Learned estimates of DFT results for possibly hypothetical materials:

RuMg3 in Cmcm | ML-r2SCAN | shear modulus 39.0 GPa
Ni(111) on a TiO2-ended cubic perovskite-structured BaTiO3(001) substrate | ML-r²SCAN+rVV10 with HSE06 band edges | electron barrier 0.14 eV
ordered In0.25Al0.75Sb in P-43m, No. 215 | ML-r²SCAN+rVV10 | mean linear thermal expansion at 300 K 4.8 ppm/K
trirutile-type Bi2MgO6(100)/orthorhombic Ca3VN3(100) heterointerface | ML-r²SCAN+rVV10 with HSE06 band edges | valence offset (film less substrate) -1.66 eV
Al-Co-Sn-Au compound Al2Co3Sn7Au5 in I4/mmm, No. 139 | ML-r²SCAN+rVV10 | energy of formation -0.07 eV per atom
amorphous Sn57In20Al18Zn5 oxide | ML-r²SCAN+rVV10 (remark: a learned potential made the glass) | Young's modulus 129 GPa
two-layer Bi2TeS2 slab | ML-r²SCAN+rVV10 (remark: this method failed a lab check) | work of separation 0.278 J/m²
barium metatantalate(021) slab in C2/c, No. 15 | ML-r2SCAN | ionization potential 6.63 eV
ordered Ga0.625Al0.375As in P3, No. 143 | ML-r²SCAN+rVV10 | mean lattice thermal conductivity with one isotope of each element at 300 K by the Boltzmann equation in r2SCAN 31.9 W/(m K)
Mn-Sn compound Mn3Sn in Cmcm, No. 63 | ML-r2SCAN | shear modulus 43.3 GPa
GaAs0.6875Sb0.3125/In0.125Al0.875As0.125Sb0.875 heterostructure grown on GaAs(001) | ML-HSE06 with spin–orbit coupling (remark: this method failed a lab check) | hole barrier from the first layer into the second -0.24 eV
spinel nickel germanate | ML-r²SCAN+U | mean linear thermal expansion at 300 K 5.8 ppm/K
a-Zr–Y–O–N (25.2 at.% Zr, 10.8 at.% Y, 58.9 at.% O and 5.1 at.% N) | ML-r²SCAN with HSE06's shift (remark: a learned potential made the glass; this method failed a lab check) | predicted Tauc gap 4.10 eV
Al1 Ge2 La1 O9 Sr2(100) slab in C2/c, No. 15 | ML-r2SCAN | ionization potential 5.99 eV
magnesioferrite (magnesium ferrite), neutral Vac_Fe defect, Fe-rich | ML-r²SCAN+U | defect formation energy 7.18 eV
amorphous Si50Al40B10 oxynitride with 46% N | ML-r²SCAN+rVV10 (remark: a learned potential made the glass) | formation energy -2.08 eV/atom
LaMgB5O10 in P21/c | ML-r2SCAN | static permittivity 9.4
As2 Ba1 Mo1 O7 in P21/c, No. 14, at 300 K | ML-r²SCAN+U | isotopically pure lattice thermal conductivity 1.32 W/(m K)
bismuth iron telluride (Bi2FeTe4) in R-3m, No. 166, Te_Fe defect | ML-HSE06 (remark: further charges may be stable) | transition level above valence band (+1/0) 0.45 eV
Ba9 Bi12 Ca8 In4 La3 in P-4m2, No. 115 | ML-r2SCAN | shear modulus 19.4 GPa
amorphous Ta66Al23S11 oxide | an ML model of a learned potential | density 5.52 g/cm³
Rh dissolved in Pd at 400 K | ML-r2SCAN | free energy of segregation to grain boundaries -0.11 eV
barium yttrium selenide (BaY2Se4) in Pnma, No. 62, at 300 K | ML-r²SCAN+rVV10 | isotopically pure lattice thermal conductivity 2.66 W/(m K)
BaNiP2O7 in P-1 | ML-r²SCAN+U, with HSE06's ε∞ | static permittivity 8.0